Estimated by a model fitted to DFT

Within estimated HSE06, the interstitial Bi atom in charge state +3 in GaP (F-43m) (zinc-blende) is found to have a migration barrier of 1.55 eV.

Fe on the Al site paired with a Al vacancy, q = -2 in Al2O3 (C2/m) (θ-phase) was studied in surrogate r2SCAN, where its migration barrier equals 2.77 eV.

Within estimated r2SCAN, I(i), q = +1 in AlN (wurtzite) is found to have a migration energy of 1.46 eV.

Within ML-r2SCAN, interstitial Fe diffusion in ZnTe (F-43m) (zinc-blende, charge +1) is found to have a migration barrier of 0.4 eV.

Within ML-r2SCAN, diffusing Cr interstitials with charge +3 in zinc-blende GaAs is found to have a diffusion barrier of 1.26 eV.

Within ML-estimated DFT (r2SCAN), vanadium hopping between interstitial positions in zinc blende AlAs (doubly positive) is found to have a migration barrier of 1.66 eV.

Vacancy-mediated Se diffusion in TiSi2 (Fddd) (C54, on Si's site, paired with a vacancy of Si) was studied in surrogate r2SCAN, where its migration barrier equals 1.05 eV.

Within surrogate r2SCAN, interstitial Zr carrying total charge +1 in 4H-SiC is found to have a migration barrier of 2.27 eV.